Compound	Symmetry	System	Theory	Remark	Result
Sr2CuTeS6	C2/m, No. 12	at 300 K	ML-r2SCAN	-	lattice thermal conductivity without isotope scattering 1.18 W m⁻¹ K⁻¹
Fm-3m KH(100) on I41md TaP(001)	-	-	ML-r2SCAN+rVV10	this method failed a lab check	interface separation energy 1.62 J m-2
In0.1875Al0.8125P0.8125Sb0.1875/InAlP (In fraction 0.5625) (substrate: GaAs(001))	-	-	ML-HSE06 with spin–orbit coupling	this method failed a lab check	valence band step from In0.5625Al0.4375P to In0.1875Al0.8125P0.8125Sb0.1875 0.33 eV
AlGaAs (Al fraction 0.8125)/MgS0.625Se0.125Te0.25 (substrate: GaAs(001))	-	-	ML-HSE06 with spin–orbit coupling	this method failed a lab check	valence band step from MgS0.625Se0.125Te0.25 to Al0.8125Ga0.1875As 0.82 eV
W19N27	P31m, No. 157	-	ML-r2SCAN	-	bulk modulus B0 315 GPa
ordered Sr0.5Ca0.5Mg0.5Cd0.5O2	Pbcm, No. 57	-	an ML model of an optimally tuned hybrid with spin-orbit coupling	-	estimated E_gap 4.27 eV
Mg2PtO4	Pbam, No. 55	-	ML-r2SCAN	-	estimated E_gap 1.97 eV
Ta4Ni4B3	P-6m2	(0001) surface	ML-r2SCAN	-	surface energy σ 2.50 J m-2